formula, method, remark, φ_Bn [eV]
"MgAu on Si(001), with segregated Sr", ML-r2SCAN with HSE06 band edges, this method failed a lab check, 0.42